# Neural-network predictions for known or invented materials

compound	symmetry	functional	smallest intraband plasma frequency [eV]
Ba2AgAl4Mg3	No. 115	ML-r²SCAN	3.30
Co2NiPt	No. 119	ML-r²SCAN	6.04
LiCo5Y12	No. 65	ML-r²SCAN	1.19
Au3NiAl	Cmcm	ML-r²SCAN	5.03
La2AsAl7	P-4m2	ML-r²SCAN	3.32
Sc4PtCSb	No. 63	ML-r²SCAN	1.75
Ti3CuSi3	No. 12	ML-r²SCAN	2.27
BaMgRh2Sc	No. 44	ML-r²SCAN	3.11
Ca2Cu4Zn3Ga	No. 115	ML-r²SCAN	4.56
TaRuPt2	No. 139	ML-r²SCAN	3.56
Zr5Zn4Ni18Mo3W4	No. 123	ML-r²SCAN	1.93
MgLa5Sr6	No. 12	ML-r²SCAN	1.28
Zr2AuGa2	No. 12	ML-r²SCAN	2.68
Y2CoVN4	No. 12	ML-r²SCAN	0.86
V2CoPt8	No. 12	ML-r²SCAN	2.61
BaCuSn3	C2/m	ML-r²SCAN	2.37
ZnCuSiIr	No. 55	ML-r²SCAN	3.72
BaSnP	No. 129	ML-r2SCAN+rVV10	2.03
Zr4Bi3Sb5	No. 25	ML-r²SCAN	1.53
Sc12Be3In4Ag2Pd3	R3m	ML-r²SCAN	1.86
Y2Pt3AuGe4	No. 129	ML-r²SCAN	4.24
Sc4SiPd7Ru9	Pm	ML-r²SCAN	1.89
Mg3ScTi6Ir2Pt6	R3m	ML-r²SCAN	1.51
Er2Ni12B7	No. 174	ML-r²SCAN	1.88